{"compound": "K₂Na₃Al₃B₆Se₁₆", "space_group": "P2₁/c, no. 14", "method": "ML-r2SCAN", "electron-polaron mass m_pol [mₑ]": 2.50}